Surrogate-model predictions

Crystal & Space group & System & Functional & Result \\
\hline
3C-silicon carbide & F$\bar{4}$3m & Be replacing Si complexed with P replacing C & ML-HSE06 & binding energy E$_{b}$ (positive = bound) for ($\mathrm{Be_{Si}}$-$\mathrm{P_{C}}$)[+] formed from $\mathrm{Be_{Si}}$[0] + $\mathrm{P_{C}}$[+] 1.1 eV \\
monoclinic HfO2 & P21/c & Sc on Hf's site next to Si on Hf's site & estimated HSE06 & binding energy E$_{b}$ (positive = bound) for E$_{F}$ at midgap 0.25 eV \\
monoclinic ZrO2 & P21/c & In on Zr's site next to P on O's site & surrogate HSE06 & binding energy E$_{b}$ (positive = bound) for ($\mathrm{In_{Zr}}$-$\mathrm{P_{O}}$)[2+] formed from $\mathrm{In_{Zr}}$[-] + $\mathrm{P_{O}}$[3+] 1.44 eV \\
corundum (alumina) & - & Y replacing Al complexed with Zr replacing Al & estimated HSE06 & binding energy E$_{b}$ (positive = bound) for neutral pair from neutral constituents 0.36 eV \\